# Learned estimates of DFT results for real and hypothetical materials (not simulated directly)

Q: What does ML-r2SCAN give for cubic PaTl$_{3}$F$_{8}$ in Pm$\bar{3}$m?
A: The pressure derivative of the band gap is -93 meV/GPa.